Q: What does ML-r²SCAN+rVV10 with HSE06 band edges give for the 1L WSi2N4/gold (100) interface (remark: this method failed a lab check)?
A: The barrier height ΦBn is 1.48 eV.

Task: estimate the ML-r²SCAN result for amorphous Si0.68Mg0.24Ti0.08O1.76 (remark: a learned potential made the glass).
Answer: formation energy E_f -2.93 eV atom⁻¹

Task: estimate the ML-r²SCAN result for La4Si4O13 (P-1) (300 K).
Answer: isotopically pure lattice thermal conductivity 1.94 W/(m K)

Task: estimate the ML-r²SCAN result for the (01-1) surface of Ag8CdHo6TcF32 (P-1) (remark: 4f levels left out).
Answer: ionization energy 6.02 eV

Q: What does ML-r²SCAN+rVV10 give for a rubidium hexachloroplumbate (110)/Cu2SnTe3 (010) stack (remark: this method failed a lab check)?
A: The work of separation (WoS) is 0.47 J/m^2.

Q: What does ML-r²SCAN with HSE06 band edges give for the H_i defect in ordered W0.5Mo0.5O3 (Amm2) (remark: further charges may be stable)?
A: The (1+/0) donor level above the valence band is 2.67 eV.

Q: What does ML-r²SCAN+rVV10 give for the (40-1) SbTe2Se6 surface (C2/m)?
A: The γ_surf is 0.23 J/m^2.

Task: estimate the ML-r²SCAN, quasi-harmonic to first order result for Hf3NbRh2 (P4/mmm).
Answer: r2SCAN-calculated average linear thermal expansivity at T = 300 K 7.9 ppm/K

Q: What does ML-r²SCAN with hybrid band edges give for a Si3Ge channel with an amorphous La0.6Ca0.4O1.3 dielectric (remark: a learned potential made the glass; this method failed a lab check)?
A: The electron tunneling barrier is 1.75 eV.

Q: What does ML-r²SCAN give for Cu/Sn site exchange in Cu2SnSb2 (P6_3/mmc) (charge: 0)?
A: The energy cost of swapping two nearby atoms is 1.47 eV.

Q: What does ML-r²SCAN+rVV10 give for amorphous Te0.59S0.3Nb0.11 (remark: a learned potential made the glass)?
A: The density (d) is 4.87 g/cm³.

Task: estimate the ML model of a dielectric-dependent hybrid with spin–orbit coupling result for AgNbO3/CaSn0.75Ge0.25O3 on CaTiO3(001) (remark: this method failed a lab check).
Answer: conduction-band offset (CaSn0.75Ge0.25O3 minus AgNbO3) 1.46 eV